Neural-network predictions for possibly hypothetical materials

With ML-r2SCAN, we obtain for the (10-2) surface of VPO5 (P-1) a surface energy of 0.46 J/m2.
With ML-r2SCAN, we obtain for the (2-1-13) face of trigonal FePr$_{3}$Te$_{2}$ (P31m, No. 157) a surface energy of 0.64 J/m2.
Calculations on the (11-21) face of hexagonal Al$_{2}$CaNi$_{3}$ (P6/mmm, No. 191) with ML-r2SCAN yield a surface energy of 1.65 J/m2.
With ML-r2SCAN, we obtain for the (210) face of orthorhombic GeH$_{3}$Na (Pnma, No. 62) a surface energy of 0.18 J/m2.